formula	space group	theory	result
MgPb(BO3)2	R-3, rhombohedral	ML-r²SCAN	electronic permittivity by r2SCAN 3.8
Cd7SiN6	C222	ML-r²SCAN	electronic permittivity by r2SCAN 9
Al2SnS4	P4/n, tetragonal	ML-r²SCAN and r²SCAN+rVV10	electronic permittivity 6.3
ZnBeAlPN4	I-4, tetragonal	ML-r²SCAN	electronic permittivity 4.6